Compound & Symmetry & System & Theory & Remark & Result \\
\hline
amorphous Fe–Hf–B (76 at.% Fe, 7 at.% Hf and 17 at.% B) & - & - & ML-r²SCAN & a learned potential made the glass & mass density ρ_m 8.28 g cm⁻³ \\
triclinic TiZn2Cr16O46 (011) & P-1 & - & ML-r²SCAN & - & surface energy γ 0.38 J/m^2 \\
orthorhombic Ba2Y2S5 & Pbam & - & ML-r²SCAN & - & predicted E_gap 2.07 eV \\
amorphous Al70Hf17Ga13 oxynitride with 40% N & - & - & ML-r2SCAN+rVV10 & a learned potential made the glass & formation energy per atom (E_form) -2.37 eV/atom \\
monoclinic LuTiO3Cl & C2/m & - & ML-r²SCAN & - & electron effective mass 6.9 m_e \\
hexagonal BaBiSn & P63mc & - & ML-r2SCAN+rVV10 & - & modulus of rigidity (G) 15.6 GPa \\
tetragonal Li2BeSiTe4 & I-4 & - & ML-r2SCANh & without LO-TO splitting & top zone-centre optical mode 460 cm^-1 \\
monoclinic Li3In2CuSe6 (011) & P21/c & from the bulk band edges & ML-HSE06 & - & ionisation energy 5.93 eV \\
orthorhombic Cs3PuCd2SnTe7 & Pnnm & T/K = 300 & ML-r2SCAN+rVV10 & - & lattice thermal conductivity without isotope scattering 0.44 W m-1 K-1 \\
TiOs on 4H-SiC(0001) & - & - & ML-r²SCAN & - & γ_int 2.53 J/m^2 \\
SrCa2Cl6 & P-31m & Cl vacancy & ML-DD-RSH-CAM & further charges may be stable & acceptor level (0/-1) above E_v 7.61 eV \\
TiSi2(001) (Cmcm)/rhombohedral Sb2Te3(0001) stack & - & - & ML-r2SCAN+rVV10 with HSE06 band edges & this method failed a lab check & electron injection barrier -0.22 eV \\
triclinic K3MnTlCuCl8 & P-1 & - & ML-r2SCAN+U+rVV10 & - & hole effective mass 2.17 m_e \\
Ni(001)–B-ended HfB2(0001) (aluminium diboride type) interface & - & - & ML-r2SCAN+rVV10 & this method failed a lab check & separation work 5.51 J/m^2 \\
monoclinic Ag2AuIn3O6 & C2/m & - & ML-r2SCAN+rVV10 & - & ΔH_f -1.23 eV/atom \\
Ba3Fe deposited on amorphous ZrO2, with 2 O/nm² at the interface & - & - & ML-r²SCAN & a learned potential made the glass & unrelaxed work of separation 2.99 J/m^2 \\